Q: What does ML-r2SCAN+U and HSE06 give for cubic LaCrF₆ (space group Fm3̄m)?
A: The electronic permittivity is 2.04.

Task: estimate the ML-r2SCAN result for tetragonal Zn₅Te₄S (space group P4).
Answer: electronic permittivity by r2SCAN 7.48

Task: estimate the ML-r2SCAN+U and HSE06 result for rhombohedral HgNiF₆ (space group R3̄).
Answer: electronic permittivity 3.46

Task: estimate the ML-r2SCAN+U result for orthorhombic Ni₂(O₃)(SO₄) (space group Pmn2₁).
Answer: electronic permittivity 3.53